None of the values below was calculated or measured; each is a machine-learned estimate of what the named method would yield. Some random noise has been added.

The surrogate HSE06 functional places the binding energy of the complex (neutral defects, energy cost of separating the pair) for a pair made of Cr in an interstitial position and Cu on the Al site in alpha-Al2O3 at 6.6 eV.
What does surrogate HSE06 give for the binding energy of the complex (neutral pair from neutral constituents, isolated defects minus complex) of a complex of Se replacing Si and Nb replacing Si in zinc-blende SiGe (F-43m, cubic, modeled as an ordered alloy)? about 1.0 eV.
If surrogate r2SCAN is used for Te substituting for Si sitting between the Hf2Au film and the SiGe(110) surface (remark: an idealized interface), the resulting segregation energy (energy change on moving the dopant from inside the semiconductor to its most stable interface site) is -2.87 eV.
Within the surrogate r2SCAN+rVV10 approximation, the relaxed adhesion energy (work per area to split the interface, minimized over which surface keeps the impurity) for the interface between Pd(001) and CrB-type VB(101) containing 10.4 atoms of H per square nanometre (remark: this method has passed no lab check, and failed one on pairs that react) takes the value 3.4 J m-2.
Note that the surrogate HSE06 association energy for neutral defects (positive means attraction) for Re on Al's site next to interstitial C in rhombohedral LaAlO3 (R-3c) is 2.8 eV.
The table lists the surrogate HSE06 association energy (> 0 is attractive) for neutral defects for the (H_N + Bi_B) complex in h-boron nitride (No. 194) as 7.1 eV.
When α-Ge containing interstitial vanadium attached to a cluster of one Se substituted next to a vacancy (remark: all defects neutral) is treated with surrogate HSE06, the binding energy of the added interstitial is 3.2 eV.
Estimated capture energy (drop in energy on adding one neutral interstitial to the neutral cluster) for a vacancy decorated with four As on adjacent substitutional sites in diamond-cubic Ge (Fd-3m) after capturing interstitial Na (surrogate HSE06): about 1.84 eV.
For Be5Au (relaxed from COD 1510596) on Si(100) with interstitial S at the interface (remark: an idealized interface), the interfacial segregation energy at the surrogate r2SCAN level of theory is -3.19 eV.
For an extra Hf atom between lattice sites at the plane of contact between Sc2Pt and Si(100) (remark: an idealized interface), the interface segregation energy (referenced to the dopant inside the semiconductor, negative if the best interface site attracts it) at the surrogate r2SCAN level of theory is -2.76 eV.
For the complex formed by an interstitial Sc atom and a vacant Mo site in 2H-molybdenum(IV) sulfide, we find the surrogate HSE06 binding energy for neutral pair from neutral constituents (positive means attraction) to be 4.22 eV.
In the surrogate r2SCAN description of substitutional Bi at the boundary between Si(111) and a film of Ta5Si3 (remark: an idealized interface), the segregation energy per atom (most stable interface position minus a position inside the semiconductor) is -0.4 eV.
Our surrogate r2SCAN+rVV10 estimate of the separation energy per unit area (after relaxation, impurity kept on the side that minimizes the energy) for Mg(0001) deposited over 2.2e14 Zr atoms per square centimetre on bixbyite-type Sc2O3(110) (remark: this method failed a lab check: a work of adhesion's change between two substrates) is 1.19 J m-2.
The short answer is that the surrogate HSE06 E_bind (neutral defects, energy released on pairing) for a Ba-for-Be substitution adjacent to a La-for-Be substitution in bromellite (BeO) is 0.1 eV.
For the E_bind (neutral defects, positive means attraction) for Ga on Ge's site next to Zr on Ge's site in zinc-blende SiGe (F-43m, an ordered alloy), the surrogate HSE06 value is about 0.4 eV.
Surrogate HSE06 puts the binding energy (positive if they attract) (between neutral defects) for the complex formed by Au on a lattice site and C on a lattice site in diamond cubic silicon (Fd-3m, No. 227) at 0.18 eV.
